Estimated by a model fitted to DFT

[ML-predicted HSE06] C (space group Fd-3m), Al on C's site next to interstitial Cr: fixed-charge binding energy for Al_C(-1) + Cr_i(+1) → Al_C–Cr_i(0) = 1.91 eV
[surrogate HSE06] diamond-cubic Ge, substitutional Ga on the Ge site as a nearest neighbour of a single Sb atom replacing Ge: energy released by the reaction Ga_Ge(-1) + Sb_Ge(+1) → Ga_Ge–Sb_Ge(0) = 0.44 eV
[surrogate HSE06] wurtzite ZnO, nearest-neighbour pair of one F atom in place of a host O atom and Te at a site normally held by O: binding energy (positive if they attract) (F_O(+1) + Te_O(+1) → F_O–Te_O(+2)) = -0.13 eV
[ML-HSE06] zinc-blende InP, Sc on the In site paired with a P interstitial (remark: shallow levels aren't counted): location of ε(+1/0) above the valence band edge = 0.96 eV
[estimated HSE06] α-quartz SiO2, complex of a copper interstitial and a sodium interstitial (remark: shallow levels aren't counted): position of the 0/-2 level above the VBM = 7.69 eV
[estimated HSE06] h-BN, P_N-Ni_i complex (remark: shallow levels aren't counted): ε(+2/+1) − E_V = 0.64 eV
[ML-r2SCAN] GaN (space group P63mc), interstitially diffusing Mn [+1], wurtzite: migration barrier = 1.13 eV
[ML-r2SCAN] monoclinic HfO2, Br_O–V_O complex with charge +3: migration barrier = 2.41 eV
[estimated HSE06] monoclinic ZrO2, nearest-neighbor pair of cadmium in place of one zirconium atom and barium at a zirconium site: energy lowering upon pairing, Ba_Zr(-2) + Cd_Zr(-2) → Ba_Zr–Cd_Zr(-4) = -0.4 eV
[ML-HSE06] rutile GeO2, 1NN complex of the Cd-on-Ge substitution with the V_O defect: binding energy (positive if they attract) (Cd_Ge(-2) + v_O(+2) → Cd_Ge–v_O(0)) = 2.41 eV
[ML-HSE06] BAs (space group F-43m), Mn atom at an interstitial site, q = -1, zinc-blende: migration barrier = 2 eV
[surrogate HSE06] wurtzite BeO, nearest-neighbour configuration of a single Re atom replacing Be and one Sc atom in place of a host Be atom: binding energy in the neutral charge state = 2.42 eV
[ML-HSE06] bixbyite In2O3 (space group Ia-3), nearest-neighbor pair of a Na atom at an interstitial site and P on the In site: binding energy of the pair in charge state +1 = 0.55 eV
[estimated r2SCAN] GaAs (space group F-43m), migration of interstitial Ge, zinc-blende, charge -2: migration energy = 0.93 eV
[ML-estimated r2SCAN] ZnS (space group F-43m), +3 state of the interstitial As atom, zinc-blende: migration barrier = 1.16 eV
[ML-HSE06] orthorhombic Si2N2O, Cl on N's site next to Mo on Si's site: energy gain upon Cl_N(+1) + Mo_Si(0) → Cl_N–Mo_Si(+1) = 1.94 eV